Learned estimates of DFT results for real and hypothetical materials (not simulated directly).

URh2Tl2S6 (C2/m, #12) / ML-r2SCAN / electronic permittivity by r2SCAN 11.0
Li6K2Cs4Ge3O12 (Ibam, #72) / ML-r2SCAN (remark: without LO-TO splitting) / highest zone-center phonon 766 cm-1
NaLaCaTeSe2 (Cmcm, #63) / ML-r2SCAN+rVV10 / formation energy -1.89 eV/atom
SnTi2O6 (C2/m, #12) / ML-r2SCAN+rVV10 (remark: without LO-TO splitting) / highest zone-center phonon 775 cm-1
BeCaP2 (Pnma, #62), (100) facet / ML-RPBE / adsorption energy of C by RPBE 3.56 eV
1L-SnS on a Ni(111) electrode / ML-r2SCAN+rVV10 with HSE06 band edges (remark: this method failed a lab check) / electron barrier 0.77 eV
EuPb2 (Imma) / ML-r2SCAN / formation energy -0.53 eV/atom
niobium pentafluoride (NbF5) (Pnma, #62) / ML-r2SCAN+rVV10 (remark: without LO-TO splitting) / highest zone-center phonon 787 cm-1
SiCu3 (I4/mmm, #139), (101) facet / ML-r2SCAN / work function 4.57 eV
ordered Ge2SbSe1.5S0.5 (F-43m, #216) / ML-vdW-DF-cx / formation energy -0.10 eV/atom
Hf5V3Si4 (P3m1), neutral Si vacancy, Si-rich / ML-r2SCAN / formation energy 3.93 eV
PtMnBa2O6 (P-3m1, #164) / ML-r2SCAN+U and HSE06 / electronic permittivity 4.72
PbZrxTi1−xO3 (x = 0.25)/SrZrO3 heterojunction (substrate: KTaO3(001)) / an ML model of a dielectric-dependent hybrid+SOC (remark: this method failed a lab check) / electron barrier from the first layer into the second 2.03 eV
CsAcAl4H16 (P2, #3) / ML-r2SCAN / electron effective mass 0.87 m_e
1L-GaSe on a Ru(10-10) electrode / ML-r2SCAN+rVV10 with HSE06 band edges (remark: this method failed a lab check) / electron barrier 0.97 eV
Cd3Te2O6F2 (C2/m, #12) / ML-r2SCAN / electronic permittivity 3.52
amorphous In16Sn13Sb45Te26 / ML-r2SCAN+rVV10 (remark: a learned potential made the glass) / Young's modulus 32.2 GPa
tetragonal Sn(110) on an orthorhombic Rb2P3(111) substrate / ML-r2SCAN+rVV10 with HSE06 band edges (remark: this method failed a lab check) / electron barrier 1.08 eV
CoNiAg2F7 (Imma, #74) / ML-r2SCAN+U and HSE06 / electronic permittivity 2.82
Ta3SnS8 (P6_3mc, #186) / ML-r2SCAN / plasma frequency 2.05 eV
Ca2In (P-6m2), (10-10) surface / ML-r2SCAN / surface energy 0.66 J/m2
BaCaSi4B11P5 (P-1) / ML-r2SCAN / hole mass 0.76 m_e
1L-MoSSe (Se side down) on a Ti3C2Cl2 electrode / ML-r2SCAN+rVV10 with HSE06 band edges (remark: this method failed a lab check) / electron barrier 1.00 eV
AlRb2CsS3 (C2/m, #12) / ML-r2SCAN+rVV10 / formation energy -1.50 eV/atom
InOsO4 (P2/c) / ML-r2SCAN / hole mass 3.17 m_e
SrMnGe2S6 (C2/c) / ML-HSE06 / electronic permittivity 5.53
SrHfO3/SrSnO3 heterojunction (substrate: NdGaO3(001)) / an ML model of a dielectric-dependent hybrid+SOC (remark: this method failed a lab check) / electron barrier from the first layer into the second -1.91 eV
MgSr2RaSi2O8 (P2_1, #4) / ML-r2SCAN / electronic permittivity 3.02
amorphous 41.1In2O3·45ZnO·14Ga2O3 / ML-r2SCAN (remark: a learned potential made the glass) / static dielectric constant 14.6
CuCdOHCl2 (P-3m1, #164) / ML-HSE06 / estimated band gap 2.20 eV
ScGaPt2 (Fm-3m, #225) / ML-r2SCAN / estimated band gap 0.00 eV
ordered Na0.5Li0.5NbTe2 (C2/m, #12) / ML-HSE06 / estimated band gap 0.47 eV